Estimated by a model fitted to DFT

- Ti(0001) on ZrN(110) (rock salt structure): estimated r2SCAN+rVV10 (remark: this method has passed no lab check, and failed one on pairs that react) work of separation (WoS) 4.24 J/m²
- Pm-3m TmTl(110) on R-3c PrAlO3(11-20): estimated r2SCAN+rVV10 (remark: this method failed a lab check: work of separation) work of interfacial separation 2.18 J/m²